BaZn2Sb2 in Pnma | ML-r²SCAN+rVV10 | density 6.26 g/cc
AuCu6Pd in No. 123 | ML-DFT (r2SCAN) | density 11.3 g/cc